Calculated results with some random noise added

{"compound": "4H-carborundum", "space_group": "P6_3mc, #186", "system": "beryllium at the silicon position adjacent to magnesium at the silicon position", "method": "approximate hybrid DFT (HSE06)", "remark": "Be_Si–Mg_Si(-4) may not be converged", "transition level ε(-3/-4) measured from the VBM [eV]": 2.73}
{"compound": "2H-tungsten(IV) sulfide", "system": "rhenium at the tungsten position adjacent to a tungsten vacancy", "method": "approximate hybrid DFT (HSE06)", "remark": "Re_W–v_W(-3) may not be converged", "transition level ε(-2/-3) measured from the VBM [eV]": 1.79}
{"compound": "monoclinic ZrO2", "space_group": "P21/c", "system": "Ca on Zr's site next to Ge on Zr's site", "method": "approximate hybrid DFT (HSE06)", "transition level ε(-2/-4) measured from the VBM [eV]": 4.41}
{"compound": "aluminium arsenide", "system": "silicon at the aluminum position adjacent to tellurium at the arsenic position", "method": "approximate hybrid DFT (HSE06)", "transition level ε(+2/0) measured from the VBM [eV]": 1.32}
{"compound": "HfO2", "space_group": "Pca21", "system": "W on Hf's site", "method": "approximate hybrid DFT (HSE06)", "remark": "some electrons of W_Hf(-4) may be the host's own; some electrons of W_Hf(-6) may be the host's own; W_Hf(-6) may not be converged; the host may rearrange around W_Hf(-6)", "transition level ε(-4/-6) measured from the VBM [eV]": 6.11}
{"compound": "gallium mononitride", "system": "cadmium at the gallium position adjacent to iron at the gallium position", "method": "approximate hybrid DFT (HSE06)", "transition level ε(+1/0) measured from the VBM [eV]": 0.48}
{"compound": "C", "space_group": "Fd-3m", "system": "Mg on C's site next to interstitial C", "method": "approximate hybrid DFT (HSE06)", "remark": "Mg_C–C_i(+1) has rearranged away from the named sites", "transition level ε(+1/-1) measured from the VBM [eV]": 3.29}
{"compound": "cubic diindium trioxide", "system": "gallium at the indium position adjacent to an indium vacancy", "method": "approximate hybrid DFT (HSE06)", "remark": "Ga_In–v_In(+2) can rearrange into a lower defect; the host may rearrange around Ga_In–v_In(+2); the host may rearrange around Ga_In–v_In(+1)", "transition level ε(+2/+1) measured from the VBM [eV]": 1.14}
{"compound": "rutile SnO2", "space_group": "P42/mnm", "system": "Zn on Sn's site next to Zn on Sn's site", "method": "approximate hybrid DFT (HSE06)", "remark": "the host may rearrange around Zn_Sn–Zn_Sn(0); the host may rearrange around Zn_Sn–Zn_Sn(-1)", "transition level ε(0/-1) measured from the VBM [eV]": 1.65}
{"compound": "sapphire (aluminum(III) oxide)", "system": "hafnium at the aluminum position adjacent to zirconium at the aluminum position", "method": "approximate hybrid DFT (HSE06)", "remark": "some electrons of Hf_Al–Zr_Al(-3) may be the host's own", "transition level ε(-2/-3) measured from the VBM [eV]": 8.14}
{"compound": "hafnium zirconate", "space_group": "Pc, #7", "system": "carbon at the oxygen position adjacent to nitrogen at the oxygen position, alloy in an ordered configuration", "method": "approximate hybrid DFT (HSE06)", "remark": "C_O–N_O(+5) may not be converged; a level of C_O–N_O may be missing", "transition level ε(+5/+3) measured from the VBM [eV]": 2.51}
{"compound": "indium gallium zinc oxide", "space_group": "P2/m, #10", "system": "nitrogen at the oxygen position adjacent to an interstitial fluorine atom, alloy in an ordered configuration", "method": "approximate hybrid DFT (HSE06)", "remark": "N_O–F_i(0) can rearrange into a lower defect; the host may rearrange around N_O–F_i(0); N_O–F_i can rearrange into a lower defect", "transition level ε(0/-1) measured from the VBM [eV]": 2.15}
{"compound": "diamond cubic Si", "space_group": "Fd-3m", "system": "C on Si's site next to Sb on Si's site", "method": "approximate hybrid DFT (HSE06)", "transition level ε(+1/0) measured from the VBM [eV]": 1.16}